formula & space group & theory & result \\
\hline
amorphous Si25Sb75 & - & an ML model of a learned potential & density 5.2 g/cm³ \\
ThPt$_{3}$Al$_{2}$ (0001) & P6$_{3}$/mmc, #194 & ML-DFT-r2SCAN & adsorption energy of F by r2SCAN -2.4 eV \\